RbCuThTe3 (space group Cmcm)
functional: ML-r2SCAN+rVV10
effective mass of a hole (m*h): 0.83 m₀

CsScCl4 (space group P-1)
functional: ML-r2SCAN+rVV10
effective mass of a hole (m*h): 5.1 m₀

KRb3Na2Ce3S9 (space group P21/m)
functional: ML-r2SCAN+rVV10
effective mass of a hole (m*h): 3.5 m₀

C10H9BrCuNS (space group P-1)
functional: ML-r2SCAN+rVV10
effective mass of a hole (m*h): 10.2 m₀

ScSbSe3 (space group P2_1/c)
functional: ML-r2SCAN+rVV10
effective mass of a hole (m*h): 0.82 m₀

CsNa2BiBr6 (space group R3)
functional: ML-r2SCAN+rVV10
effective mass of a hole (m*h): 9.4 m₀

Cs2K2SeF2 (space group P-1)
functional: ML-r2SCAN+rVV10
effective mass of a hole (m*h): 4.0 m₀

RaMnS3 (space group P6_3/mmc)
functional: ML-DFT (r2SCAN)
effective mass of a hole (m*h): 0.92 m₀

Tl2V8O21 (space group P-1)
functional: ML-DFT (r2SCAN)
effective mass of a hole (m*h): 5.8 m₀

ScNi4Bi3MoO15 (space group P1)
functional: ML-r2SCAN+U
effective mass of a hole (m*h): 5.6 m₀

CsCuNb2O8 (space group P-3)
functional: ML-DFT (r2SCAN)
effective mass of a hole (m*h): 5.7 m₀

C30H18Sn4 (space group P-1)
functional: ML-r2SCAN+rVV10
effective mass of a hole (m*h): 1.89 m₀

CsInSe2 (space group C2/c)
functional: ML-r2SCAN+rVV10
effective mass of a hole (m*h): 1.91 m₀

Mg11Zn24BeO36 (space group Fmm2)
functional: ML-DFT (r2SCAN)
effective mass of a hole (m*h): 2.35 m₀

MgGe4V2O12 (space group Pmmn)
functional: ML-r2SCAN+U
effective mass of a hole (m*h): 20.7 m₀

Ag4AtBr3 (space group Cmmm)
functional: ML-r2SCAN+rVV10
effective mass of a hole (m*h): 0.59 m₀

NaAgCdCl4 (space group Imma)
functional: ML-r2SCAN+rVV10
effective mass of a hole (m*h): 3.11 m₀

KU3O9 (space group Pm)
functional: ML-DFT (r2SCAN)
effective mass of a hole (m*h): 14.0 m₀

V9Zn3Mo3O25 (space group P3m1)
functional: ML-r2SCAN+U+rVV10
effective mass of a hole (m*h): 9.1 m₀

Fr3TeSe2 (space group P-62m)
functional: ML-r2SCAN+rVV10, without spin-orbit coupling, averaged at 300 K, over all directions
avg. mh*: 2.25 m₀

K3AuI6 (space group P2_1/c)
functional: ML-r2SCAN+rVV10
effective mass of a hole (m*h): 2.60 m₀

KCu3P3O8F6 (space group C2/c)
functional: ML-DFT (r2SCAN)
effective mass of a hole (m*h): 9.9 m₀

YAg3S3 (space group P6_3mc)
functional: ML-DFT (r2SCAN)
effective mass of a hole (m*h): 1.08 m₀

CsGdTeSe (space group Aem2)
functional: ML-r2SCAN+rVV10
effective mass of a hole (m*h): 0.67 m₀